Surrogate-model predictions

formula	symmetry	system	theory	remark	result
4H-carborundum	P6₃mc	F_C–Cl_C center	ML-predicted HSE06 hybrid DFT	-	pairing energy for (Cl_C–F_C) (q = -1) from Cl_C (q = -1) + F_C (q = 0) (positive if bound) 1.81 eV
alpha-Al2O3	R-3c	Be on Al's site next to Sr on Al's site	ML-predicted HSE06 hybrid DFT	-	pairing energy for Fermi level at the valence band maximum (positive if bound) 0.6 eV
diamond cubic elemental silicon	Fd3̄m	defect pair of the vanadium interstitial and the cobalt interstitial	estimated HSE06 hybrid DFT	-	pairing energy for Fermi level at the conduction band minimum (positive if bound) 0.93 eV
zinc-blende gallium monoarsenide	F4̄3m	Cuᵢ–Sn_Ga center	ML-predicted HSE06 hybrid DFT	-	pairing energy for (Sn_Ga–Cuᵢ) (q = 0) from Sn_Ga (q = +1) + Cuᵢ (q = -1) (positive if bound) 0.5 eV
ferroelectric orthorhombic hafnium dioxide	-	I_O–Al_Hf center	ML-estimated HSE06 hybrid DFT	shallow levels aren't counted	transition level ε(2-/0) measured from the VBM 5.4 eV
wurtzite gallium mononitride	-	Sr_Ga–Li_Ga center	ML-HSE06 hybrid DFT	shallow levels aren't counted	transition level ε(2-/0) measured from the VBM 1.38 eV
BN	F-43m	Be migration by the interstitial mechanism, zinc-blende, charge 0	surrogate r2SCAN meta-GGA	-	migration barrier 1.39 eV
wurtzite zinc monoxide	-	V_Zn–Hf_Zn center	ML-HSE06 hybrid DFT	-	pairing energy for (Hf_Zn–V_Zn) (q = 0) from Hf_Zn (q = +2) + V_Zn (q = -2) (positive if bound) 2.23 eV
monoclinic zirconium oxide	P2₁/c	Y_Zr–P_O center	ML-predicted HSE06 hybrid DFT	shallow levels aren't counted	transition level ε(0/1+) measured from the VBM 2.77 eV
quartz (silicon(IV) oxide)	P3₂21	Kᵢ–Ca_Si center	surrogate HSE06 hybrid DFT	-	pairing energy for (Ca_Si–Kᵢ) (q = +1) from Ca_Si (q = 0) + Kᵢ (q = +1) (positive if bound) 1.56 eV
β-Ga2O3	C2/m	Li on Ga's site next to Sr on Ga's site	estimated HSE06 hybrid DFT	-	pairing energy for Fermi level at the conduction band minimum (positive if bound) -0.6 eV
diamond-cubic germanium	-	Liᵢ–N_Ge center	ML-HSE06 hybrid DFT	-	pairing energy for (N_Ge–Liᵢ) (q = 0) from N_Ge (q = -1) + Liᵢ (q = +1) (positive if bound) 0.98 eV
C	Fd-3m	Si on C's site next to interstitial K	surrogate HSE06 hybrid DFT	shallow levels aren't counted	transition level ε(1-/1+) measured down from the CBM 0.03 eV
MgO	Fm-3m	Cu on Mg's site next to P on Mg's site	ML-predicted HSE06 hybrid DFT	shallow levels aren't counted	transition level ε(0/1+) measured from the VBM 3.46 eV
beta-Si3N4	P63/m	Li on Si's site next to interstitial vanadium (V, which isn't a vacancy)	ML-predicted HSE06 hybrid DFT	-	pairing energy for (Li_Si–vanadiumᵢ) (q = -1) from Li_Si (q = -2) + vanadiumᵢ (q = +1) (positive if bound) 3.85 eV
fluorite-type calcium difluoride	-	barium–vacancy pair moving on the calcium sublattice, doubly negative	estimated r2SCAN meta-GGA	-	migration barrier 2.53 eV
zinc-blende gallium monophosphide	F4̄3m	defect pair of the vanadium interstitial and a substitutional zinc impurity at the gallium site	ML-HSE06 hybrid DFT	-	pairing energy for (Zn_Ga–vanadiumᵢ) (q = +1) from Zn_Ga (q = -1) + vanadiumᵢ (q = +2) (positive if bound) 1.01 eV
monoclinic ordered Hf₀.₅Zr₀.₅O₂	Pc	Si_O–Na_Hf center, atomically ordered alloy	estimated HSE06 hybrid DFT	shallow levels aren't counted	transition level ε(3-/1-) measured from the VBM 3.69 eV
bixbyite indium sesquioxide	Ia3̄	Hᵢ–Si_O center	ML-estimated HSE06 hybrid DFT	shallow levels aren't counted	donor ionization energy (0/1+) 0.53 eV